Surrogate-model predictions

{"formula": "HfO2", "sg": "Pca21", "case": "Ta on Hf's site next to interstitial vanadium (V, which isn't a vacancy)", "xc": "ML-estimated HSE06", "remark": "shallow levels aren't counted", "transition level above valence band (+3/+2) [eV]": 2.96}
{"formula": "wurtzite GaN", "sg": "P63mc", "case": "vacancy of Ga next to interstitial Na", "xc": "ML-predicted HSE06", "remark": "shallow levels aren't counted", "transition level above valence band (-1/-2) [eV]": 1.52}